A fitted model's guesses for real and hypothetical materials (not simulated directly):

ML-r2SCAN predicts that Lu₂V₂Pb (No. 127) has an interband ε2 (0.75 eV) of 27.7.